Surrogate-model predictions

alpha-quartz SiO2 in P3221, As on O's site next to Zr on Si's site; surrogate hybrid DFT (HSE06) (remark: shallow levels aren't counted); charge-state transition level (+/0) referenced to the VBM 3.15 eV
wurtzite GaN in P6₃mc, Cr–F complex (Crᵢ–Fᵢ); surrogate hybrid DFT (HSE06) (remark: shallow levels aren't counted); charge-state transition level (2+/+) referenced to the VBM 0.8 eV
4H-SiC in P6₃mc, Bi–Ge complex (Bi_Si–Ge_Si); ML-predicted hybrid DFT (HSE06) (remark: shallow levels aren't counted); charge-state transition level (+/-) referenced to the VBM 2.43 eV
HfO2 in Pca21, B on Hf's site next to Ti on Hf's site; surrogate hybrid DFT (HSE06) (remark: shallow levels aren't counted); charge-state transition level (2-/3-) referenced to the VBM 5.16 eV
2H-MoS₂, Ga–Ge complex (Ga_Mo–Ge_Mo); estimated hybrid DFT (HSE06) (remark: shallow levels aren't counted); charge-state transition level (-/2-) referenced to the VBM 0.52 eV
wurtzite AlN in P63mc, O on N's site next to Sn on Al's site; estimated hybrid DFT (HSE06) (remark: shallow levels aren't counted); charge-state transition level (2+/0) referenced to the VBM 3.08 eV
cubic InP in F4̄3m, Ag–As complex (Ag_In–As_In); ML-predicted hybrid DFT (HSE06) (remark: shallow levels aren't counted); charge-state transition level (+/0) referenced to the VBM 0.12 eV
rock-salt MgO, Cd–H complex (Cd_Mg–Hᵢ); surrogate hybrid DFT (HSE06) (remark: shallow levels aren't counted); charge-state transition level (+/-) referenced to the VBM 4.78 eV
InGaZnO₄ in P2/m, Si–vacancy complex (Si_Ga–V_Zn), ordered alloy phase; surrogate hybrid DFT (HSE06) (remark: shallow levels aren't counted); charge-state transition level (2+/-) referenced to the VBM 0.89 eV
Si2N2O in Cmc21, interstitial Be next to interstitial Si; ML-estimated hybrid DFT (HSE06) (remark: shallow levels aren't counted); charge-state transition level (0/2-) referenced to the VBM 5.71 eV
monoclinic ZrO₂, Ga–Y complex (Ga_O–Y_Zr); ML-predicted hybrid DFT (HSE06) (remark: shallow levels aren't counted); charge-state transition level (4+/2+) referenced to the VBM 2.31 eV
β-Si₃N₄, Ca–Zn complex (Ca_Si–Zn_Si); surrogate hybrid DFT (HSE06) (remark: shallow levels aren't counted); charge-state transition level (+/0) referenced to the VBM 0.27 eV
cubic In₂O₃, Cu–Ga complex (Cu_In–Ga_In); ML-estimated hybrid DFT (HSE06) (remark: shallow levels aren't counted); charge-state transition level (-/2-) referenced to the VBM 1.9 eV
rutile TiO₂ in P4₂/mnm, F–W complex (F_O–W_Ti); ML-estimated hybrid DFT (HSE06) (remark: shallow levels aren't counted); charge-state transition level (2+/+) referenced to the VBM 2.97 eV
tungstenite (WS₂) in P6₃/mmc, Si–Fe complex (Si_W–Feᵢ); estimated hybrid DFT (HSE06) (remark: shallow levels aren't counted); charge-state transition level (0/-) referenced to the VBM 1.27 eV
C in Fd3̄m, Ge–Cr complex (Ge_C–Crᵢ); ML-predicted hybrid DFT (HSE06) (remark: shallow levels aren't counted); charge-state transition level (0/-) referenced to the VBM 4.59 eV
cubic ZnS, Al–Hf complex (Al_Zn–Hf_Zn); surrogate hybrid DFT (HSE06) (remark: shallow levels aren't counted); charge-state transition level (3+/2+) referenced to the VBM 2.08 eV
argutite (GeO₂), Cu–N complex (Cuᵢ–Nᵢ); ML-hybrid DFT (HSE06) (remark: shallow levels aren't counted); charge-state transition level (4+/3+) referenced to the VBM 0.29 eV
ordered Hf₀.₅Zr₀.₅O₂ in Pc, N–Cu complex (N_O–Cuᵢ), ordered alloy phase; ML-predicted hybrid DFT (HSE06) (remark: shallow levels aren't counted); charge-state transition level (2+/+) referenced to the VBM 1.51 eV
corundum (Al₂O₃), Ca–Mn complex (Ca_Al–Mn_Al); surrogate hybrid DFT (HSE06) (remark: shallow levels aren't counted); charge-state transition level (2-/3-) referenced to the VBM 7.98 eV
wurtzite BeO in P6₃mc, Ba–F complex (Ba_Be–F_O); ML-predicted hybrid DFT (HSE06) (remark: shallow levels aren't counted); charge-state transition level (+/-) referenced to the VBM 7.08 eV
monoclinic Ga₂O₃, Fe–Si complex (Fe_Ga–Si_O); estimated hybrid DFT (HSE06) (remark: shallow levels aren't counted); charge-state transition level (4+/3+) referenced to the VBM 1.72 eV
h-BN in P63/mmc, Ga on B's site next to N on B's site; ML-estimated hybrid DFT (HSE06) (remark: shallow levels aren't counted); charge-state transition level (2+/+) referenced to the VBM 0.35 eV
zircon-type HfSiO₄, Be–O complex (Be_Hf–Oᵢ); surrogate hybrid DFT (HSE06) (remark: shallow levels aren't counted); charge-state transition level (+/0) referenced to the VBM 0.67 eV